Estimates, from a fitted model

Each compound, then its ML-estimated C11 [gigapascals]
SiIn2Mo5 330
Ag0.97Au0.03 130
Gd2.8FeMn2.2 80
LaY2In6 100
Ce3Co29Si4O10 270
Fe0.931Co0.019O [No. 225] 230
Co2YB2C 310
PtO1.2Se0.8 220
Zn0.74Fe0.18Mg0.08Al1.94Cr0.05O4 [No. 227] 290
CaCrO2 200
MoSeO2F8 20
B0.01C0.99 1000
RbPrO2 170
GeAu 120
Mg0.98Sr0.02O2H2 160
Sr3SbF9 90
ZnHg 100
LaSb12Pd4 140
SnHF [No. 129] 41
Mg0.97Cu0.03F2 150
YAlFe2B2 [No. 139] 310
Ru0.97Co0.03O2 [P42/mnm] 320
MnFe2W3O13 210
BrCdF 90